Calculated results with some random noise added

approximate HSE06 run on wurtzite AlN (space group P63mc), complex of hafnium at an aluminum site and substitutional zirconium on the aluminum sublattice finished: binding energy (attraction positive) for Hf_Al(0) + Zr_Al(0) → Hf_Al–Zr_Al(0) = 1.43 eV
approximate HSE06 run on monoclinic HfO2, nearest-neighbor pair of Sr in place of one Hf atom and a Ca atom occupying a Hf site finished: binding energy (positive if they attract) (Ca_Hf(-2) + Sr_Hf(-2) → Ca_Hf–Sr_Hf(-4)) = -0.82 eV
approximate HSE06 run on 3C-SiC, extra H atom between lattice sites with the H_i defect as its nearest neighbour finished: binding energy (positive if they attract) (between neutral defects) = 2.75 eV